Surrogate-model predictions

| crystal | symmetry | system | method | remark | result |
|---|---|---|---|---|---|
| HfO2 | Pca21 | nearest-neighbour pair of one La atom in place of a host Hf atom and one K atom in an interstitial position | ML-predicted HSE06 | - | binding energy of the pair in charge state +1 0.22 eV |
| diamond cubic Si | Fd-3m | N at an interstitial site in the first coordination shell of an extra Co atom between lattice sites | ML-predicted HSE06 | - | binding energy of the +1 complex 0.89 eV |
| wurtzite AlN | P63mc | C atom occupying a N site paired with a Be atom at an interstitial site | ML-estimated HSE06 | shallow levels aren't counted | (+2/+1) level measured from the valence band maximum 0.04 eV |
| β-Si3N4 | - | nearest-neighbour configuration of the Nb-on-Si substitution and the Ga-on-Si substitution | surrogate HSE06 | shallow levels aren't counted | ε(+1/0) − E_V 0 eV |
| 4H-SiC | P63mc | Se-on-Si substitution and the Al-on-Si substitution on neighbouring sites | estimated HSE06 | shallow levels aren't counted | ε(0/-1) referenced to the valence band edge 2.6 eV |
| rutile TiO2 | - | nearest-neighbor pair of Si at a Ti site and a C atom occupying an O site | ML-predicted HSE06 | - | energy lowering upon pairing, C_O(-2) + Si_Ti(0) → C_O–Si_Ti(-2) 0.19 eV |
| Al2O3 | - | diffusing Sb interstitials in the +3 charge state, corundum | estimated HSE06 | - | migration energy 3.01 eV |
| β-Ga2O3 | - | Co interstitial with charge +2 | surrogate r2SCAN | - | activation energy for migration 0.32 eV |
| SiO2 | - | interstitially diffusing Au [+3], α-quartz | ML-r2SCAN | - | migration barrier 0.62 eV |
| monoclinic ZrO2 | - | single Fe atom replacing Zr in the first coordination shell of P on the Zr sublattice | ML-estimated HSE06 | - | E_B (neutral) 3.54 eV |
| alpha-Ge | - | Cu on Ge's site next to Zn on Ge's site | ML-predicted HSE06 | - | binding energy for Cu_Ge(-1) + Zn_Ge(-2) + 2 h⁺ → Cu_Ge–Zn_Ge(-1) 0.58 eV |
| Hf0.5Zr0.5O2 in hafnia's polar orthorhombic form, with Hf and Zr in alternate (001) planes | - | nearest-neighbor pair of a vacant Zr site and a Sr atom occupying a Zr site | surrogate HSE06 | shallow levels aren't counted | ε(0/-2) referenced to the valence band edge 1.49 eV |